Estimates, from a fitted model

# ML-estimated static dielectric constant ε_s; ML-estimated formation enthalpy [eV per atom]
Ba2Ho0.95Nd0.05NbCe0.018O6.036: 40.0, -3.43
Br1 Hg3 O1: 19.5, -0.38
In3 O11 Sc3 Si1: 18.4, -2.95
Mg2 O15 P4 Sr3: 7.9, -3.13
PbTi$_{0.29}$Hf$_{0.71}$O$_{3}$: 158, -2.66
Ge1 O6 Pb1 W1 (P312, no. 149): 35.8, -1.91
As1 Cs1 Na2: 17.0, -0.50
Ca5NbTa3O15: 33.4, -3.30